Estimated by a model fitted to DFT

Formula	Case	Method	Migration barrier [eV]
3C-carborundum	diffusion of Si-site Ta via Si vacancies, +2 charge state	ML-predicted HSE06 hybrid DFT	6.01